Neural-network predictions for known or invented materials (not first-principles results):

[ML-r2SCAN+rVV10] Bi₄In₃AgMg [P4̄3m, no. 215]: cohesive energy Ec = 2.58 eV per atom